Surrogate-model predictions

surrogate DFT-HSE06 run on 4H-SiC (P63mc, #186), As(C)–Te(Si) complex finished: binding energy (positive if they attract) (As_C(+1) + Te_Si(0) → As_C–Te_Si(+1)) = 0.29 eV
ML-estimated DFT-HSE06 run on theta-Al2O3 (C2/m), As on O's site next to Y on Al's site finished: binding energy (positive if they attract) (Fermi level at the conduction band's bottom) = 0.1 eV
ML-estimated DFT-HSE06 run on HfO2 (Pca21), C on O's site next to interstitial Be finished: binding energy (positive if they attract) (C_O(+6) + Be_i(+2) → C_O–Be_i(+8)) = -1.9 eV
ML-DFT-HSE06 run on rutile SnO2, N(O)–Ti(Sn) complex finished: binding energy (positive if they attract) (between neutral defects) = -0.06 eV
ML-DFT-HSE06 run on B4 ZnO, Mg(Zn)–Ti(Zn) complex finished: binding energy (positive if they attract) (Fermi level at the valence band's top) = 0.03 eV
ML-DFT-HSE06 run on InGaZnO4 (P2/m, #10), Sc(Ga)–N(i) complex, an ordered alloy finished: binding energy (positive if they attract) (Sc_Ga(0) + N_i(-1) → Sc_Ga–N_i(-1)) = 0.42 eV
estimated DFT-HSE06 run on alpha-quartz SiO2, Li(Si)–Sn(Si) complex finished: binding energy (positive if they attract) (Li_Si(0) + Sn_Si(0) → Li_Si–Sn_Si(0)) = 1.13 eV
ML-estimated DFT-HSE06 run on zinc-blende GaAs (F-43m, #216), Mg(Ga)–F(i) complex finished: binding energy (positive if they attract) (Mg_Ga(-1) + F_i(+1) → Mg_Ga–F_i(0)) = 0.72 eV
ML-predicted DFT-HSE06 run on monoclinic Ga2O3, Ag(Ga)–B(Ga) complex finished: binding energy (positive if they attract) (Ag_Ga(-2) + B_Ga(0) → Ag_Ga–B_Ga(-2)) = 0.43 eV
ML-DFT-HSE06 run on diamond-cubic Ge (Fd-3m), B on Ge's site next to interstitial Ge finished: binding energy (positive if they attract) (B_Ge(-1) + Ge_i(+2) → B_Ge–Ge_i(+1)) = 1 eV
ML-DFT-HSE06 run on Si-I, Cl(Si)–Sn(Si) complex finished: binding energy (positive if they attract) (Cl_Si(+3) + Sn_Si(0) → Cl_Si–Sn_Si(+3)) = 0.44 eV
ML-estimated DFT-HSE06 run on zinc-blende InP (F-43m), W on In's site next to interstitial H finished: binding energy (positive if they attract) (W_In(0) + H_i(+1) → W_In–H_i(+1)) = 0.93 eV
ML-estimated DFT-HSE06 run on zinc-blende SiGe, O(Ge)–Sn(Ge) complex, an ordered alloy finished: binding energy (positive if they attract) (O_Ge(+2) + Sn_Ge(0) → O_Ge–Sn_Ge(+2)) = 0.23 eV
ML-predicted DFT-HSE06 run on monoclinic ZrO2, Se(O)–O(i) complex finished: binding energy (positive if they attract) (Se_O(+2) + O_i(0) → Se_O–O_i(+2)) = 1.63 eV
ML-estimated DFT-HSE06 run on ZnTe (F-43m), C on Te's site next to N on Te's site finished: binding energy (positive if they attract) (C_Te(0) + N_Te(-1) → C_Te–N_Te(-1)) = 0.18 eV
surrogate DFT-HSE06 run on molybdenite (MoS2) (P63/mmc, #194), Ta(Mo)–Ti(Mo) complex finished: binding energy (positive if they attract) (Ta_Mo(-1) + Ti_Mo(-1) → Ta_Mo–Ti_Mo(-2)) = -0.48 eV
ML-estimated DFT-HSE06 run on hexagonal GaN, Br(N)–Fe(Ga) complex finished: binding energy (positive if they attract) (Fermi level at the valence band's top) = 0.18 eV
ML-estimated DFT-HSE06 run on wurtzite AlN (P63mc), Fe on Al's site next to Si on Al's site finished: binding energy (positive if they attract) (Fermi level at the valence band's top) = -0.37 eV
ML-predicted DFT-HSE06 run on HfZrO4 (Pc, #7), La(Hf)–P(O) complex, an ordered alloy finished: binding energy (positive if they attract) (La_Hf(-1) + P_O(+5) → La_Hf–P_O(+4)) = 1.2 eV
estimated DFT-HSE06 run on cubic In2O3, F(O)–O(i) complex finished: binding energy (positive if they attract) (Fermi level at the conduction band's bottom) = 1.88 eV
surrogate DFT-HSE06 run on A-La2O3, F(O)–Ga(La) complex finished: binding energy (positive if they attract) (F_O(+1) + Ga_La(0) → F_O–Ga_La(+1)) = 0.33 eV